Estimates, from a fitted model

# ML-estimated band gap [eV]; ML-estimated enthalpy of formation [eV atom⁻¹]
K6Ta0.6Nb3.4S25 is 1.95 -0.9
Mg1.9Cd0.1PbSe4 is 1.38 -0.9
CrKBrO3 is 2.04 -1.8
Na5As5Se12 is 1.82 -0.54
CsRb0.13W1.87O6 is 3.34 -2.3
Cd0.2Ga0.96Sb0.8Te0.04 is 0.60 -0.18
PtAg2O2 (Immm, No. 71) is 0.44 -0.34
K4La2Sn5O15 (P21) is 3.75 -2.4
CuCr3K2Se6 (C2/c, No. 15) is 0.86 -0.9
P0.95Ge0.05 is 1.22 -0.03
Ag0.05Cu2.95SbS4 is 0.88 -0.30
CsSc(PtO3)2 is 2.03 -1.6
CuAlSn0.06Si0.94Te4 is 1.26 -0.34
Cu2CsBO3F2 is 2.94 -2.0
CrTa3LiO4F6 is 1.14 -2.9
Rb2Sr(SeO3)2 is 5.01 -1.9